Estimates from a network trained on simulations for possibly hypothetical materials (not simulated directly).

| Formula | Space group | Theory | Spin splitting ΔE_VB [meV] |
|---|---|---|---|
| ordered Mg2Sn0.5Ge0.5 | R-3m, rhombohedral | ML-r²SCAN + SOC | 0.00 |